compound & symmetry & system & functional & impurity solution energy relative to its pure element [eV] \\
\hline
cubic manganese & Fm-3m & dilute Ge solute & ML-r2SCAN meta-GGA & -0.5 \\
alpha-aluminum & - & dilute P solute & ML-r2SCAN meta-GGA & 0.7 \\